A fitted model's guesses for materials that may not exist (not first-principles results)

When Sr on Ag's site in Ag2CdGeTeS3 in Cm is calculated with an ML model of the study of a defect (r2SCAN+rVV10, against HSE06's band edges) (remark: further charges may be stable), the mid-gap defect formation energy in the most favourable chemical-potential limit is 1.3 eV. We ran ML-r2SCAN+U on Be11CrO12 in P42/mmc and found that its hole effective mass is 10 m0. We ran ML-r2SCAN+rVV10 on K8Al4Zn3GeP10 in P21 (remark: without LO-TO splitting) and found that its top zone-centre optical mode is 442 cm^-1. We ran ML-DFT-r2SCAN on DyGa2 in P6/mmm and found that its bulk resistivity at room temperature is 28 μΩ-cm. We ran ML-r2SCAN with HSE06 band edges on the point defect Mg_{i} in MgS2O5 in Pbcn (remark: further charges may be stable) and found that its (+1/0) defect level above the top of the valence band is 2.9 eV. When Tl2SbCl5 in C2 is calculated with ML-r2SCAN+rVV10, the E_form is -1.1 eV per atom. When K3AgSi3Se8 in P4/nbm is calculated with ML-r2SCAN+rVV10, the incompressibility is 22 GPa. We ran an ML model of a dielectric-dependent hybrid with spin–orbit coupling on the KNbO3–BaSnO3 heterointerface, coherently strained to (001)-oriented K0.5Na0.5NbO3 (remark: this method failed a lab check) and found that its band offset CBM(BaSnO3) − CBM(KNbO3) is 0.3 eV. When C17H10N4O5 in Ibam is calculated with ML-r2SCAN+rVV10, the conduction-band effective mass is 7 m0. When BaV2(PO4)3 in R-3c is calculated with ML-DFT-r2SCAN, the estimated E_gap is 0.0 eV. We ran ML-DFT-r2SCAN on CsNaP2O6 in P21/c and found that its hole effective mass is 23 m0. When amorphous Y51Al35Ti14 oxynitride with 10% N is calculated with ML-DFT-r2SCAN (remark: a learned potential made the glass), the energy of formation per atom is -3.2 eV per atom. When CoAl (110) on Ca-terminated orthorhombic perovskite-structured CaZrO3 (010) is calculated with ML-r2SCAN+rVV10 (remark: this method failed a lab check), the interfacial work of separation is 1.2 J m⁻². When Pm-3n Nb3Au(100) on P-3m1 MgO2H2(0001), fit 2 is calculated with ML-r2SCAN+rVV10 with HSE06 band edges (remark: this method failed a lab check), the Schottky barrier Φ_n is 2.0 eV. When the point defect Tb_{i} in hexagonal terbium sesquioxide is calculated with ML-r2SCAN with HSE06 band edges (remark: further charges may be stable; 4f levels left out), the (+1/0) defect level above the top of the valence band is 5.0 eV. When the copper–tungsten anti-site defect pair in WCu4 in Cm (charge: 0) is calculated with ML-DFT-r2SCAN, the energy required to interchange two atoms on nearby lattice sites is 0.5 eV. We ran an ML model of a dielectric-dependent hybrid with spin–orbit coupling on the BaZr0.75Ti0.25O3–KTa0.25Nb0.75O3 heterointerface, coherently strained to (001)-oriented SrTiO3 (remark: this method failed a lab check) and found that its band offset CBM(KTa0.25Nb0.75O3) − CBM(BaZr0.75Ti0.25O3) is -1.2 eV. When La12TiGeTe10 in P-3m1 is calculated with ML-DFT-r2SCAN, the E_form is -1.6 eV per atom. When a cubic HoRh (100)/trigonal Ag2BaS2 (10-11) stack is calculated with ML-r2SCAN+rVV10 with HSE06 band edges (remark: this method failed a lab check; 4f levels left out), the Schottky barrier Φ_n is 0.1 eV. When the (010) surface of BiMgGaSe3 in Cm is calculated with ML-DFT-r2SCAN, the surface energy per unit area is 0.3 J m⁻². When Ti3Te in Pm-3n is calculated with an ML model of the bands' velocities (r2SCAN, with PBEsol's spin-orbit correction), the intraband plasma energy at the r2SCAN level is 2.9 eV. We ran ML-DFT-HSE06 on amorphous Si39Al36La25 oxide (remark: a learned potential made the glass) and found that its estimated band gap (tail states included) is 5.6 eV. When V3Cu on amorphous HfO2 is calculated with ML-DFT-r2SCAN (remark: a learned potential made the glass), the unrelaxed work of adhesion is 2.8 J m⁻². When Mg2OSe in P4/nmm is calculated with ML-r2SCAN+rVV10, the E_form is -2.1 eV per atom.